# Approximate values from a learned model

[ML-DFT-r2SCAN] La3Al4Si6 (P-3m1), (10-11) surface: work function = 3.44 eV
[ML-DFT-HSE06] O3 Se1 Sr1 (P2_1/m), Cl_O (remark: further charges may be stable): transition level above valence band (0/-1) = 3.13 eV
[ML-DFT-r2SCAN] amorphous Al40Ta38Hf22 oxide (remark: a learned potential made the glass): static dielectric constant = 14.2
[ML-DFT-r2SCAN] amorphous Al37Hf33Zr30 oxide (remark: a learned potential made the glass): static dielectric constant = 16.8
[ML-DFT-r2SCAN] K1 O4 Sc1 Si1 (P-1): hole mass = 5.4 m_e
[ML-r²SCAN+rVV10] As7 Sb3 Si3 Te18 (R-3m): formation energy = 0.00 eV/atom
[ML-DFT-r2SCAN] Sn6Te3Se2O (I4/mmm): plasma frequency = 1.22 eV
[ML-DFT-r2SCAN] As2 Na2 Sr1 Zn1 (Pmc2_1), (120) slab: adsorption energy of H by r2SCAN = 0.26 eV
[an ML model of the study of adsorption in HSE06+D4 (starting from r²SCAN's structures)] Nb4RuPt3 (I4/mmm), (100) surface: adsorption energy of OH by HSE06+D4 = -1.88 eV
[ML-DFT-r2SCAN] As1 Cu1 S2 (P2_1/m), V_Cu^{0}, Cu-rich conditions: formation energy = 0.48 eV
[ML-r²SCANh] Ga2 O5 P1 (P-1): static dielectric constant = 12.8
[ML-r²SCAN+rVV10 with HSE06 band edges] gold(111) bonded to calcium molybdate (112): electron barrier = 1.39 eV
[ML-DFT-r2SCAN] Ca1 Ga2 Ni1 Pt1 (I-4m2): formation energy = -0.68 eV/atom
[ML-r²SCAN with HSE06 band edges] zirconium monosilicide/gallium nitride (10-10) contact (remark: this method failed a lab check): electron barrier = 0.80 eV
[ML-DFT-r2SCAN] As5 Au8 Co10 P5 Ti12 (Pm): plasma frequency = 1.34 eV
[ML-DFT-r2SCAN] Be1 O7 Si2 Sn2 (P-42_1m): electronic permittivity by r2SCAN = 3.88
[ML-r²SCAN with HSE06 band edges] Ba3 Ca1 Si2 (Ibam), La_Ca (remark: further charges may be stable): transition level above valence band (+1/0) = 0.32 eV
[ML-HSE06, on the structure from r²SCAN] O7 Sb2 Sr2 (Cmc2_1): electronic permittivity = 3.51
[ML-DFT-r2SCAN] interface between Co3Rh and zirconia, interfacial oxygen 7 nm⁻² (remark: a learned potential made the glass): unrelaxed work of separation = 2.51 J/m²
[ML-DD-RSH-CAM] Ra3In2O5Br2 (I4/mmm), Ra on Br's site (remark: further charges may be stable): transition level above valence band (+1/0) = 3.02 eV
[ML-r²SCAN with HSE06 band edges] Be1 Ge1 P2 (P-4m2), Se_P (remark: further charges may be stable): transition level above valence band (+1/0) = 1.09 eV
[ML-DFT-r2SCAN] MgNiGe3O8 (R-3m): hole mass = 5.7 m_e
[ML-r²SCAN with HSE06's shift] a-TeO2-Y2O3-P2O5 (molar ratio 81.7:14.8:3.6) (remark: a learned potential made the glass; this method failed a lab check): predicted Tauc gap = 3.77 eV
[ML-r²SCAN+rVV10] dicalcium silicate (100) with a tungsten ditelluride (001) overlayer (remark: this method failed a lab check): work of separation = 0.35 J/m²
[ML-r²SCAN+rVV10] monoclinic ZnAs2: mean lattice thermal conductivity with one isotope of each element at 300 K by the Boltzmann equation in r2SCAN = 11.1 W/(m K)
[ML-DFT-HSE06] C5H5Cl2CuNO (P21/c): predicted band gap = 3.17 eV
[ML-r²SCAN+rVV10] Ga8 P3 Rb6 Sb7 (P2_1/m): mean lattice thermal conductivity with one isotope of each element at 300 K by the Boltzmann equation in r2SCAN = 1.14 W/(m K)
[ML-DFT-r2SCAN] a-B2O3-Ta2O5 (molar ratio 56:44) (remark: a learned potential made the glass): static dielectric constant = 9.9
[ML-r²SCAN+rVV10] molybdenum(110) bonded to tin dioxide (101) (remark: this method failed a lab check): work of separation = 3.64 J/m²
[ML-DFT-r2SCAN] Al2 F1 La1 O4 (Pbca), at a temperature of 300 K: isotopically pure lattice thermal conductivity = 3.12 W/(m K)
[ML-r²SCAN+U] Ge1 Mo1 O10 V2 (P2_1): predicted band gap = 2.38 eV
[ML-DFT-HSE06] NaHf2(AsO4)3 (R-3c), Ta on Hf's site (remark: further charges may be stable): transition level above valence band (+1/0) = 4.48 eV